Machine-learning estimates, not calculations

cubic barium oxide (100) grown on orthorhombic platinum tetrafluoride (010) by ML-estimated r2SCAN+rVV10 -> work of separation per unit area 1.45 J/m^2
tetragonal Zr<sub>3</sub>Si (100) grown on tetragonal molybdenum dioxide (001) by ML-estimated r2SCAN+rVV10 -> work of separation per unit area 3.49 J/m^2
orthorhombic SrSn (111) grown on cubic gallium phosphide (110) by ML-estimated r2SCAN+rVV10 (remark: this method failed a lab check: work of separation) -> work of separation per unit area 1.08 J/m^2
trigonal magnesium iodide (0001) grown on cubic potassium telluride (111) by ML-estimated r2SCAN+rVV10 -> work of separation per unit area 0.15 J/m^2
trigonal silver subfluoride (10-10) grown on monoclinic hafnium oxide (11-1) by ML-estimated r2SCAN+rVV10 (remark: this method failed a lab check: work of separation) -> work of separation per unit area 1.28 J/m^2
Ti(0001) on Sr-ended SrMoO3(001) (cubic perovskite structure) by ML-estimated r2SCAN+rVV10 (remark: this method has passed no lab check, and failed one on pairs that react) -> interface separation energy 1.92 J/m^2
Im-3m Fe(110) on Pa-3 CuS2(100) by ML-estimated r2SCAN+rVV10 -> work of separation per unit area 2.78 J/m^2
tetragonal Zr<sub>5</sub>Te<sub>4</sub> (100) grown on cubic yttrium dodecaboride (110) by ML-estimated r2SCAN+rVV10 -> work of separation per unit area 1.65 J/m^2